# Estimates from a network trained on simulations for real and hypothetical materials

| compound | theory | remark | Schottky barrier to the conduction band [eV] |
|---|---|---|---|
| cubic Ge(100) contacted by CsCl-type NdHg(110) | ML-r2SCAN+rVV10 with HSE06 band edges | this method failed a lab check; 4f levels left out | 0.5 |
| Im-3m Fe(100) on P21/c TaON(111) | ML-r2SCAN+rVV10 with HSE06 band edges | this method failed a lab check | 0.5 |
| I4/mmm TiH2(101) on Fm-3m HfO2(110) | ML-r2SCAN+rVV10 with HSE06 band edges | this method failed a lab check | 1.4 |
| chalcopyrite MgGeAs$_2$(100) contacted by fcc Au(100) | ML-r2SCAN+rVV10 with HSE06 band edges | this method failed a lab check | 0.9 |
| trigonal Ag$_2$BaS$_2$(10-11) contacted by trigonal Ag$_2$F(10-10) | ML-r2SCAN+rVV10 with HSE06 band edges | this method failed a lab check | 0.9 |
| cubic BAs(111)A contacted by rhombohedral PdCoO$_2$(01-15), fit 3 | ML-r2SCAN+rVV10 with HSE06 band edges | this method failed a lab check | 1.3 |
| trigonal SrSb$_2$O$_6$(10-11) contacted by CsCl-type TmTl(100) | ML-r2SCAN+rVV10 with HSE06 band edges | this method failed a lab check; 4f levels left out | 0.2 |
| rhombohedral Ga$_2$O$_3$(0001) contacted by cubic CoSi$_2$(110) | ML-r2SCAN+rVV10 with HSE06 band edges | this method failed a lab check | 1.2 |
| rhombohedral CaSnF$_6$(01-12) contacted by hexagonal Ti$_2$AlC(0001) | ML-r2SCAN+rVV10 with HSE06 band edges | this method failed a lab check | 0.6 |
| tetragonal BaHfN$_2$(001) contacted by tetragonal NbP(001) | ML-r2SCAN+rVV10 with HSE06 band edges | this method failed a lab check | 0.2 |
| ferroelectric orthorhombic HfO$_2$(210) contacted by cubic CoSi$_2$(110), fit 2 | ML-r2SCAN+rVV10 with HSE06 band edges | this method failed a lab check | 2.1 |
| orthorhombic CaH$_2$(011) contacted by cubic TbHg(110) | ML-r2SCAN+rVV10 with HSE06 band edges | this method failed a lab check; 4f levels left out | 1.1 |
| orthorhombic Li$_2$PdO$_2$(011) contacted by fcc Co(100) | ML-r2SCAN+rVV10 with HSE06 band edges | this method failed a lab check | 1.1 |
| cubic FeSi(110) contacted by tetragonal MoSi$_2$(001) | ML-r2SCAN+rVV10 with HSE06 band edges | this method failed a lab check | 0.8 |
| cubic ZnGa$_2$O$_4$(110) contacted by tetragonal CuAl$_2$(101) | ML-r2SCAN+rVV10 with HSE06 band edges | this method failed a lab check | 0.5 |
| cubic PbTe(100) contacted by cubic YP(100) | ML-r2SCAN+rVV10 with HSE06 band edges | this method failed a lab check | 0.0 |